Estimated by a model fitted to DFT

crystal	functional	remark	ideal work of separation [J/m²]
NaCl-type InTe(100)/B1 LiF(100)	ML-r²SCAN+rVV10	this method failed a lab check: work of separation	0.21